1. amorphous Si85Nb15 oxynitride with 30% N: ML-r2SCAN+rVV10 (remark: a learned potential made the glass) density 2.96 g/cm³
2. Ge38Te30Se19S13 glass: ML-r2SCAN+rVV10 (remark: a learned potential made the glass) density 4.67 g/cm³
3. 65SiO2·35HfO2 glass: ML-r2SCAN+rVV10 (remark: a learned potential made the glass) density 4.40 g/cm³
4. non-crystalline Mo68Y18Mg9W5: ML-DFT (r2SCAN) (remark: a learned potential made the glass) density 8.11 g/cm³